Fm-3m Au(111) on R-3 ZnPtF6(12-32)
functional: ML-r2SCAN+rVV10 with HSE06 band edges
remark: this method failed a lab check
n-type Schottky barrier height: 0.67 eV

Ge₄P₂Se (space group R3̄m, no. 166)
functional: ML-r2SCAN+rVV10
predicted bandgap: 0.00 eV